A fitted model's guesses for real and hypothetical materials (not calculations).

ML-r2SCAN run on CaCo3O4 (Pmn21) finished: mean linear thermal expansion at 300 K = 4.8 ppm/K
ML-r2SCAN with HSE06 band edges run on 3C-SiC(001)–Nb₃In interface (remark: this method failed a lab check) finished: electron barrier = 0.38 eV
ML-r2SCAN run on SrMg₃(BS₃)₂F₂ (P3̄, no. 147), neutral Mg vacancy, Mg-rich regime finished: formation energy = 5.65 eV
ML-HSE06+SOC run on In₀.₈₁₂₅Al₀.₁₈₇₅As₀.₄₃₇₅P₀.₅₆₂₅/magnesium selenide heterojunction on a (001) InAs substrate (remark: this method failed a lab check) finished: electron barrier from the first layer into the second = 0.83 eV
ML-r2SCAN run on HgPt₂S₃ (P3̄m1, no. 164) finished: bulk modulus = 64 GPa
ML-r2SCAN+rVV10 run on copper(111) deposited on Zr-terminated zirconium diboride (0001) (aluminium diboride structure) (remark: this method failed a lab check) finished: work of separation = 4.09 J/m²
ML-HSE06 run on YCuO2 (Pmmn) finished: electronic permittivity = 4.29
an ML model of a learned potential run on glassy Si₀.₆₁Y₀.₂₂Al₀.₀₉Mg₀.₀₈Ox finished: density = 3.01 g/cm³
ML-r2SCAN+rVV10 run on C₁₂H₁₀S₂O₅ (P1̄, no. 2) finished: electron effective mass = 6.5 electron masses
ML-r2SCAN run on Ba3H2As4O14 (C2/c) finished: electronic permittivity = 2.86
ML-r2SCAN+rVV10 run on TaNi₄Al₃(101) (P4/mmm, no. 123) finished: work function = 4.54 eV
ML-r2SCAN+rVV10 run on Im3̄m sodium(100)/P4₂/ncm gold(I) iodide (001) junction, fit 2 (remark: this method failed a lab check) finished: work of separation = 0.56 J/m²
ML-r2SCAN with HSE06 band edges run on zinc selenide (001)–palladium diarsenide interface (remark: this method failed a lab check) finished: electron barrier = 1.49 eV
ML-r2SCAN run on Ta3Cu (Cmmm) finished: bulk modulus = 196 GPa
ML-r2SCAN+rVV10 run on amorphous Nb81B13H6 at 2.067 g/cm³ (remark: a learned potential made the glass) finished: Young's modulus = 131 GPa
ML-r2SCAN run on MgO₂ (magnesium dioxide) (Pa3̄, no. 205) finished: formation energy = -1.90 eV per atom